Estimates for ideal, clean interfaces

Rh(111)/N-terminated MoN(11$\bar{2}$0) (δ-MoN type) interface / surrogate r2SCAN+rVV10 (remark: this method has passed no lab check, and failed one on pairs that react) / interface separation energy: 2.8 J/m2
AgMg(110) on IrO2(101) (rutile structure) / surrogate r2SCAN+rVV10 (remark: this method has passed no lab check, and failed one on pairs that react) / interface separation energy: 2.8 J/m2
Ga(010)/MgB$_2$(10$\bar{1}$1) (aluminium diboride type) interface / surrogate r2SCAN+rVV10 (remark: this method has passed no lab check, and failed one on pairs that react) / interface separation energy: 2 J/m2
rhombohedral BaTiF$_6$(10$\bar{1}$0) with a cubic ScB$_{12}$(100) overlayer / surrogate r2SCAN+rVV10 (remark: this method failed a lab check: work of separation) / work of separation per unit area: 0.7 J/m2
cubic Cu$_3$TaSe$_4$(110) with an α-Pt$_2$Si(112) overlayer / surrogate r2SCAN+rVV10 (remark: this method failed a lab check: work of separation) / work of separation per unit area: 1.1 J/m2
tetragonal Cu$_2$ZnSiTe$_4$(103) with an orthorhombic MoP$_2$(010) overlayer / surrogate r2SCAN+rVV10 (remark: this method failed a lab check: work of separation) / work of separation per unit area: 0.7 J/m2
hexagonal LiO(10$\bar{1}$2) with a cubic ErNiSb(110) overlayer / surrogate r2SCAN+rVV10 / work of separation per unit area: 3.2 J/m2
orthorhombic LiC(101) with a tetragonal CsAgO(110) overlayer / surrogate r2SCAN+rVV10 / work of separation per unit area: 0.7 J/m2